Surrogate-model predictions

compound	space group	system	theory	remark	result
monoclinic HfO2	-	In on Hf's site next to interstitial O	ML-HSE06	-	pair binding energy at total charge 0 0.57 eV
4H-SiC	-	B_C-Cu_i pair	estimated HSE06	-	binding energy of the neutral pair 3.32 eV
β-Ga2O3	-	nearest-neighbour pair of the Cu_i defect and the Fe_Ga substitutional defect	estimated HSE06	-	binding energy of the complex formed via Fe_Ga(-1) + Cu_i(+1) → Fe_Ga–Cu_i(0) 0.83 eV
C	Fd-3m	one Mg atom in place of a host C atom paired with one Sc atom in place of a host C atom at nearest-neighbour distance	surrogate HSE06	-	binding energy for Mg_C(+1) + Sc_C(+1) → Mg_C–Sc_C(+2) 6.02 eV
alpha-Al2O3	-	nearest-neighbor pair of tantalum replacing an aluminum atom and hafnium substituting for aluminum	surrogate HSE06	shallow levels aren't counted	location of ε(+1/0) above the valence band edge 6.16 eV
monoclinic ZrO2	-	empty Zr lattice site and one N atom in place of a host O atom side by side	ML-predicted HSE06	-	energy released by the reaction N_O(-1) + v_Zr(-2) → N_O–v_Zr(-3) 1.44 eV